# ML estimates for possibly hypothetical materials

[ML-r2SCAN + SOC] orthorhombic CaScAgTeSe2 [Cmcm, no. 63]: valence spin splitting = 0.00 meV
[ML-r²SCAN] cubic Sc-Ag-Ga compound Sc2AgGa [Fm-3m, no. 225]: longitudinal sound speed = 5.06 km/s
[ML-r²SCAN] orthorhombic Ni-Cu-V compound Ni2CuV4 [Amm2, no. 38]: Debye temperature = 464 K
[ML-r²SCAN] tetragonal Hf-Ni-Al compound Hf2NiAl [P4/mmm, no. 123]: spin polarisation of current = 0 %
[ML-r²SCAN] cubic cerium tin fluoride (CeSnF6) [Fm-3m, no. 225]: distance to the next valence band of its spin = 1.546 eV
[ML-r²SCAN] tetragonal Sc-Pt-Al compound ScPt6Al [P4/mmm, no. 123]: hydrostatic bulk modulus = 232 GPa
[ML-r2SCAN+rVV10] orthorhombic Ca4AlCrB2O10 [Cmc2_1, no. 36], T/K = 300: lattice thermal conductivity = 3.8 W/(m K)
[ML-HSE06 + SOC] interface of AlSb0.4375As0.5625 with In0.625Ga0.375As0.625Sb0.375 (substrate: GaSb(110)): estimated second layer's gap = 0.159 eV